{"formula": "SbInSe", "sg": "Pnma", "case": "(100) surface, from the bulk band edges", "xc": "ML-r2SCAN+rVV10", "ionization potential [eV]": 5.43}
{"formula": "PbHf0.75Sn0.25O3/LaSc0.5Lu0.5O3 on BaSn0.25Ge0.75O3(001)", "xc": "an ML model of a dielectric-dependent hybrid + spin-orbit coupling", "remark": "this method failed a lab check", "VBO (PbHf0.75Sn0.25O3 relative to LaSc0.5Lu0.5O3) [eV]": 0.28}